amorphous Si0.58Al0.27Mg0.09La0.06O1.745 / an ML model of a learned potential / mass per unit volume 2.68 g/cm³
bilayer TlGa2N2H2S2Cl / ML-r²SCAN+rVV10 (remark: this method failed a lab check) / work of separation 0.380 J/m²
a-SiO2/(B,Ta)Ox/a-HfO2 (B:Ta = 75:25 in the interlayer) / ML-r²SCAN (remark: a learned potential made the glass; this method failed a lab check; the HfO2 is largely crystalline) / threshold voltage shift -0.218 V
CoSn2 in contact with BeTe (110) / ML-r²SCAN with HSE06 band edges (remark: this method failed a lab check) / ΦBn 1.81 eV
InAlAs2 with a Ca0.9Sc0.1O1.05 overlayer / ML-r²SCAN with hybrid band edges (remark: a learned potential made the glass; this method failed a lab check) / conduction band offset (insulator relative to the semiconductor) 1.39 eV
YNi3 in contact with InP (110) / ML-r²SCAN / interface energy per unit area -0.65 J/m²
Sc13Li3B4N3O11 (P31m) / ML-GGA-PBEsol / bulk modulus B 163 GPa
AlxGa1−xAs (x = 0.5)/AlP, (001) orientation, at the in-plane lattice constant of AlAs / ML-HSE06 + spin-orbit coupling (remark: this method failed a lab check) / conduction band step from the first layer to the second layer -0.69 eV
(11-1) GaNa3O3 surface (C2/m) / ML-r²SCAN / ionization potential 4.22 eV
Ni3CrNbTaO9 (C2/c) / ML-r²SCAN+U / E_f -2.18 eV/atom
GeNiFeGa (P6/mmm) / ML-r²SCAN / predicted energy band gap 0.00 eV
ZnGa2O4 (110) [Fd-3m] grown on MnSb (10-10) [P6_3/mmc] / ML-r²SCAN+rVV10 (remark: this method failed a lab check) / work of separation 1.21 J/m²